Rough figures, taken from calculations and perturbed at random

1. SiGe, ordered as zinc blende (the real alloy is random), interstitial F atom carrying total charge +1: approximate HSE06 (remark: At the lowest form or the saddle a carrier is only weakly bound, and spreads over much of the supercell) hopping barrier for long-range diffusion (in all three dimensions) 1.86 eV
2. AlAs (F-43m), P_int^-1, zinc-blende: approximate r2SCAN energy barrier for diffusion (excluding formation) (in all three dimensions) 0.48 eV
3. MoS2 (P63/mmc), interstitial Sn diffusion, bulk 2H, charge +2: approximate HSE06 (remark: r2SCAN's barrier changed by -0.30 eV from the smaller supercell to the larger, so it may not be converged in the cell's size) diffusion barrier (within the (0 0 1) plane) 1 eV
4. GaSb (F-43m), migration of interstitial potassium, zinc-blende, charge +1: approximate r2SCAN migration enthalpy (in all three dimensions) 1.18 eV
5. AlN (P63mc), Cr in interstitial configuration carrying total charge +3, wurtzite, unpaired electrons: 3: approximate HSE06 migration barrier (within the (0 0 1) plane) 2.25 eV
6. Ru (P63/mmc), Mn migration by the vacancy mechanism, hcp, on Ru's site, paired with a vacancy of Ru: approximate r2SCAN migration energy (in all three dimensions) 1.62 eV
7. SiO2, +2 state of Zn(i), α-quartz: approximate HSE06 migration enthalpy (along [0 0 1]) 0.22 eV
8. InGaAs2 (P-4m2), P hopping via vacancies, ordered zinc-blende, on As's site, paired with a vacancy of As, charge +1: approximate r2SCAN migration enthalpy (within the (0 0 1) plane) 2.05 eV
9. ZnTe (F-43m), Cl in interstitial configuration in charge state +1, zinc-blende: approximate HSE06 (remark: The final single points moved r2SCAN's barrier by -0.15 eV, so it depends on the k-points, or on which electronic state a run finds) energy barrier for diffusion (excluding formation) (in all three dimensions) 0.51 eV
10. SiC, 0 state of Ge(Si) diffusing via V(Si), 4H, unpaired electrons: 2: approximate HSE06 energy barrier for diffusion (excluding formation) (at least along [2 1 0]) 5.41 eV
11. Ga2O3, Ge interstitial with charge +4, β-phase: approximate r2SCAN (remark: In r2SCAN a form with the displaced host atom further from the guest, or the host further rearranged, lies up to 0.1 eV below the lowest compact form) migration barrier (along [0 0 1]) 0.48 eV
12. TaC (Fm-3m), Cu_Ta with a neighbouring V_Ta, rock-salt: approximate r2SCAN diffusion barrier (in all three dimensions) 4 eV
13. ZrN, vacancy-mediated Sn_Zr (V_Zr partner), rock-salt: approximate r2SCAN migration enthalpy (in all three dimensions) 3.93 eV
14. wurtzite GaN, Zn(i)^+2: approximate HSE06 kinetic barrier to long-range diffusion (within the (0 0 1) plane) 1.12 eV
15. YF3 (Pnma), Br atom at an interstitial site in the -1 charge state, orthorhombic: approximate r2SCAN migration barrier (within the (1 0 0) plane) 0.94 eV
16. Sc2O3 (Ia-3), mobile interstitial Zr with charge +4, bixbyite: approximate HSE06 rate-limiting migration barrier (in all three dimensions) 2.38 eV
17. θ-Al2O3, substitutional C on the O sublattice diffusing with a O vacancy [-2]: approximate HSE06 (remark: At the highest saddle the closed shell isn't the lowest electronic state) kinetic barrier to long-range diffusion (along [0 1 0]) 3.89 eV
18. rutile SnO2, K_int with charge +1: approximate r2SCAN migration barrier (along [0 0 1]) 0.28 eV
19. In2O3 (Ia-3), Al migration by the interstitial mechanism, bixbyite, charge +3: approximate r2SCAN rate-limiting migration barrier (in all three dimensions) 1.86 eV
20. orthorhombic Si2N2O, interstitial H atom, q = -1: approximate HSE06 kinetic barrier to long-range diffusion (along [0 1 0]) 1.13 eV
21. GaP (F-43m), Ru interstitial [+2], zinc-blende: approximate HSE06 (remark: At the highest saddle the closed shell isn't the lowest electronic state; If the spin changes on the way, to 2 unpaired electrons, the barrier in r2SCAN in the smaller cell could be as low as 1.57 eV) migration enthalpy (in all three dimensions) 1.79 eV
22. fluorite CaF2, Na(Ca) diffusing via V(Ca) [-3]: approximate r2SCAN (remark: The guest and the vacancy have formal charges of one sign, so they may repel, and be kept together only by the definition) activation energy for migration (in all three dimensions) 2.02 eV
23. LiTaO3 (R3c), F migration by the vacancy mechanism, rhombohedral, on O's site, paired with a vacancy of O, charge +1: approximate HSE06 hopping barrier for long-range diffusion (at least along [1 2 -1]) 1.85 eV
24. Cu2O (Pn-3m), +1 state of interstitially diffusing P, cuprite: approximate r2SCAN (remark: At the highest saddle the closed shell isn't the lowest electronic state) migration barrier (in all three dimensions) 1.31 eV